* Y3ScZn [C2/m]: ML-DFT (r2SCAN) plasma frequency 1.67 eV
* film of hexagonal YSi2(10-10) on MnGa(001): ML-r2SCAN+rVV10 (remark: this method failed a lab check) work of separation 3.53 J/m²
* junction between AlxGa1−xAs (x = 0.8125) and InxAl1−xAs (x = 0.6875), (001) orientation, at the in-plane lattice constant of In0.25Al0.75As: ML-HSE06 + spin-orbit coupling (remark: this method failed a lab check) electron barrier from the first layer into the second -0.42 eV
* Sr5Al4 [C2/m]: ML-DFT (r2SCAN) plasma frequency 2.13 eV
* W8H16Au2N8Zn [C2/m]: ML-hybrid DFT (HSE06) predicted band gap 1.23 eV
* MgPd2Ga [Fm-3m], (110) surface: ML-RPBE adsorption energy of C by RPBE 3.52 eV
* Li3YBi2Se6 [C2/m]: ML-DFT (r2SCAN) electronic permittivity 8.8
* Zn2Mo3O8 [P1]: ML-r2SCAN+U and HSE06 static permittivity 14.2
* C10H15Br3O4 [Pc]: ML-r2SCAN+rVV10 mean electron mass 7.2 electron masses
* Pb(111) on KBr(110) (rock salt structure): ML-r2SCAN+rVV10 with HSE06 band edges electron barrier 2.38 eV
* La2CrN3 [C2/c], (110) surface: ML-DFT (r2SCAN) work function 2.26 eV
* Pb3SnTe4 [Pmm2]: ML-r2SCAN+rVV10 bulk modulus 37.8 GPa